Neural-network predictions:

| formula | space group | system | functional | remark | result |
|---|---|---|---|---|---|
| In0.875Ga0.125As/GaAs interface, strained to AlAs0.625Sb0.375 (001) | - | - | ML-HSE06 + spin-orbit coupling | - | predicted E_g(GaAs) 0.71 eV |
| AgAl5S8 (silver aluminum sulfide) | R-3c, No. 167 | - | ML-r²SCAN+rVV10 and r²SCAN | - | frequency of the strongest IR mode 343 1/cm |
| Ag2BeSiS4 | I-4, No. 82 | S_{Si} center, under the most favorable growth conditions for the defect | ML-r²SCAN with HSE06 band edges | further charges may be stable | defect formation energy at the valence band maximum (q = -1) 4.20 eV |
| ZnBe2S3 (zinc beryllium sulfide) | Fdd2, No. 43 | - | ML-r²SCAN shifted to the HSE06 gap | - | lowest photon energy with direct absorption coefficient α_dir ≥ 10 μm⁻¹ 5.50 eV |
| Sr-Ni-Zn compound Sr2NiZn2 | C2/m, No. 12 | - | ML-r²SCAN | - | C33 52 GPa |
| Ta2MnH2 (tantalum manganese hydride) | P-3, No. 147 | - | ML-r²SCAN+rVV10 | - | energy change from FM to the most stable non-FM ordering -19 meV per magnetic atom |
| CoPt6Te (cobalt platinum telluride) | Fm-3m, No. 225 | - | ML-r²SCAN | - | ε_2^inter(3 eV) 18.5 |
| Ca4Au6CrO16 (calcium gold chromium oxide) | I-4, No. 82 | - | ML-r²SCAN | - | lattice contribution to the static dielectric constant 5.7 |
| Sc-Mg-Co compound Sc2Mg3Co3 | R-3m, No. 166 | - | ML-r²SCAN | - | negative of the ratio of the real to the imaginary part of the permittivity at 633 nm 0.14 |
| NaAuP4As2 | Pma2, No. 28 | - | ML-r²SCAN | - | net magnetization 0.000 μB per atom |
| Y3Zn14In3S4 (yttrium zinc indium sulfide) | P2/m, No. 10 | - | ML-r²SCAN | - | fraction of daylight transmitted by a 10-nm-thick film 18.0 % |
| C18H10Br2N2Se2S | C2/c, No. 15 | - | ML-r²SCAN+rVV10 | - | energy separation ΔE to the next valence band 0.002 eV |
| YNIn2Ge | Imm2 | - | ML-r²SCAN | - | ε_2^inter(0.5 eV) 38.6 |
| NaV3O7 (sodium vanadium oxide) | Pnma, No. 62 | - | ML-r²SCAN+U shifted to the HSE06 gap | - | long-wavelength limit of the optical refractive index n_∞ 2.10 |
| Mg2Ti6CrIn2Rh2 | C2/c, No. 15 | - | ML-r²SCAN | - | λ × ρ_0 35.8 ×10⁻¹⁶ Ω m² |
| InSbO4 | Cmmm, No. 65 | - | ML-r²SCAN + spin-orbit coupling | - | spin-splitting energy ΔE (CB) 0.0 meV |